# A fitted model's guesses for possibly hypothetical materials

When AgZnBeAlTe4 in I-4 is calculated with ML-HSE06 hybrid DFT, the estimated energy band gap is 2.40 eV.
We ran ML-HSE06 hybrid DFT on tetragonal Mg4ScInNi2P2O6 in P4/nmm, No. 129 and found that its estimated energy band gap is 0.00 eV.
We ran ML-HSE06 hybrid DFT on monoclinic Ag2MgSiSe3Te in Cm, No. 8 and found that its estimated energy band gap is 1.59 eV.
We ran ML-HSE06 hybrid DFT on orthorhombic Tl2FeCl3F in Immm, No. 71 and found that its estimated energy band gap is 3.04 eV.
When orthorhombic Cu-Ag-In compound Cu2Ag3In in Cmmm, No. 65 is calculated with ML-HSE06 hybrid DFT, the estimated energy band gap is 0.00 eV.
When triclinic LaAl4BiB2O12 in P-1, No. 2 is calculated with ML-HSE06 hybrid DFT, the estimated energy band gap is 5.24 eV.
We ran ML-HSE06 hybrid DFT on tetragonal Sr2MgSiS5 in P-4m2, No. 115 and found that its estimated energy band gap is 2.91 eV.
When orthorhombic Ba3SnTeS4 in Cmcm, No. 63 is calculated with ML-QSGW, the estimated energy band gap is 3.78 eV.
When tetragonal LiTa2RhIrCuSn2 in P-4m2, No. 115 is calculated with ML-HSE06 hybrid DFT, the estimated energy band gap is 0.82 eV.
When monoclinic MoIn15Sb8P8 in C2, No. 5 is calculated with ML-HSE06 hybrid DFT, the estimated energy band gap is 0.33 eV.
When Mn2RuN in R3m is calculated with ML-HSE06 hybrid DFT, the estimated energy band gap is 0.00 eV.
We ran ML-HSE06 hybrid DFT on C22H22Cl2O2 in P-1 and found that its estimated energy band gap is 4.06 eV.
We ran ML-GW (G0W0 from r²SCAN) on Ca2Mg2(IrN2)N2 in Pnma and found that its estimated energy band gap is 1.04 eV.
We ran ML-HSE06 hybrid DFT on tetragonal Ba6V5Cu6O22 (barium vanadium copper oxide) in P4/mmm, No. 123 and found that its estimated energy band gap is 0.33 eV.
When monoclinic MgNiGe2O6 in C2/c, No. 15 is calculated with ML-HSE06 hybrid DFT, the estimated energy band gap is 4.06 eV.
When Cd4SeSO2 in P3m1 is calculated with ML-HSEsol, the estimated energy band gap is 0.77 eV.
When rhombohedral ZnGa2S4 (zinc gallium sulfide) in R-3m, No. 166 is calculated with ML-HSE06 with spin-orbit coupling, the estimated energy band gap is 1.63 eV.
We ran ML-HSE06 hybrid DFT on KEu2Ga3Ag9I17 in I4/mmm and found that its estimated energy band gap is 1.63 eV.
When triclinic C15H18N2 in P-1, No. 2 is calculated with ML-HSE06 hybrid DFT, the estimated energy band gap is 3.78 eV.
We ran ML-HSE06 hybrid DFT on Tl2In4Te9 in P4/m and found that its estimated energy band gap is 1.24 eV.
We ran ML-HSE06 hybrid DFT on tetragonal Tl2NbSCl5 in I4mm, No. 107 and found that its estimated energy band gap is 2.50 eV.
We ran ML-HSE06 hybrid DFT on trigonal YCdAsSe in P-3, No. 147 and found that its estimated energy band gap is 1.57 eV.
When tetragonal K2ReF6 (potassium rhenium fluoride) in P42/mnm, No. 136 is calculated with ML-HSE06 hybrid DFT, the estimated energy band gap is 4.00 eV.
We ran ML-HSE06 hybrid DFT on orthorhombic Gd2(CN2)NCl in Cmmm, No. 65 and found that its estimated energy band gap is 2.81 eV.